# Learned estimates of DFT results for known or invented materials (not simulated directly)

[ML-r²SCAN+rVV10] DyMoO4Cl [P-1]: bulk modulus = 70 GPa
[an ML model of a dielectric-dependent hybrid+SOC] K0.5Na0.5NbO3/CaTiO3 on BaTiO3(001) (remark: this method failed a lab check): electron barrier from the first layer into the second = 0.68 eV
[ML-r²SCAN+rVV10] W2TeBr2 [Fmm2], (113) surface: ionization potential = 5.09 eV
[ML-r2SCAN] Cu5Al4 [C2/m]: plasma frequency = 6.69 eV
[ML-r²SCAN, quasi-harmonic to first order] HfCrSi [Pnma]: mean linear thermal expansion at 300 K by r2SCAN = 8.1 10⁻⁶/K
[ML-r²SCAN with HSE06 band edges] VNi2 on AlGaN2(000-1) (remark: this method failed a lab check): electron barrier = 1.76 eV
[ML-r²SCAN+rVV10 with HSE06 band edges] potassium copper niobium selenide (KCu2NbSe4) [Ama2], H dopant on a Se site, in the growth that favours it most (remark: further charges may be stable): formation energy with Fermi level in mid gap = 2.08 eV
[ML-r²SCAN with HSE06 band edges] TiO2 [P42/mnm], Gd on Ti's site, in the growth that favours it most (remark: further charges may be stable): formation energy with Fermi level in mid gap = 1.53 eV
[ML-r2SCAN] Sn [I41/amd], dilute Mg solute: heat of solution from its element = 0.01 eV
[ML-r²SCAN+rVV10] Co3IrS6 [P-1]: bulk modulus = 130 GPa
[ML-HSE06] GeTe6PdSeBr4 [R3c]: electronic permittivity = 9.5
[ML-r²SCAN+rVV10] a-Te0.76Ge0.24O2 (remark: a learned potential made the glass): formation energy = -1.24 eV/atom
[ML-r²SCAN with hybrid band edges] Ge7Sn with an a-BLaO3 overlayer (remark: a learned potential made the glass; this method failed a lab check): electron barrier = 3.81 eV
[ML-r2SCAN] Al3Se4 [P-43m]: formation energy = -0.79 eV/atom
[ML-r2SCAN] amorphous La49Si37Sc14 oxynitride with 28% N (remark: a learned potential made the glass): formation energy = -2.86 eV/atom
[ML-r2SCAN] AcTi2Cu3 intermetallic [P-3m1], (10-12)-oriented surface: work function = 3.29 eV